This document contains no calculations or measurements, only machine-learned estimates of what each named method would give. Some random noise has been added.

In the surrogate r2SCAN description of the Nb(110)/HfSi2(111) (C49 structure) interface with 6.1 atoms of Zr per square nanometre (remark: not checked against measurements), the interfacial work of separation (both surfaces relaxed, impurity retained by the one that binds it more strongly) is about 3.3 J/m2.
Based on surrogate r2SCAN, the film-substrate work of separation (including relaxation, with the impurity remaining on the surface where it is more stable) for Au(111) deposited over 0.73 ML of S on LiNbO3(11-20) (lithium niobate structure) (remark: not checked against measurements) is estimated at 0.05 J/m².
Applied to Bi(0001) deposited over a sheet density of 1.2e15 N atoms per cm² on TaN-ended tungsten carbide-type TaN(10-11) (remark: this method has passed no lab check, and failed one on pairs that react), surrogate r2SCAN+rVV10 gives the interfacial work of separation (both surfaces relaxed, impurity retained by the one that binds it more strongly) as 0.6 J/m².
Within the surrogate r2SCAN+rVV10 approximation, the interfacial work of separation for the interface between CoAl(110) and Co-ended FeSi-type CoSi(111) containing 1.3e15 atoms/cm² of Ti (remark: this method has passed no lab check, and failed one on pairs that react) takes the value 4.56 J/m2.
Q: What is the surrogate r2SCAN+rVV10 relaxed separation work for the Rh(111)-on-FeB-type TiSi(110) interface carrying Cr impurities at 1.3e15 cm⁻² (remark: this method has passed no lab check, and failed one on pairs that react)? A: about 5.2 J/m2.
At the surrogate r2SCAN level, the interfacial work of separation for Au(111) in contact with rock salt-type KCl(001) across an interface containing a sheet density of 5.1e14 F atoms per cm² (remark: not checked against measurements) is about 0.3 J/m².
The surrogate r2SCAN data give the relaxed adhesion energy (work per area to split the interface, minimized over which surface keeps the impurity) for Cd(0001) on matlockite-type LaOBr(001) with C impurities at 3.5e14 cm⁻² where the two meet (remark: not checked against measurements) as about 0.20 J/m².
For the Al(001)-on-TaSi2(11-21) (C40 structure) interface carrying 4.3 atoms/nm² of B (remark: this method has passed no lab check, and failed one on pairs that react), we find the surrogate r2SCAN+rVV10 work of separation after relaxation to be 2.4 J/m².
Surrogate r2SCAN+rVV10 puts the film-substrate work of separation (including relaxation, with the impurity remaining on the surface where it is more stable) for the Mg(0001)/YSi(010) (CrB structure) interface after the addition of S impurities at 8.1e14 cm⁻² (remark: this method has passed no lab check, and failed one on pairs that react) at 1.2 J/m².
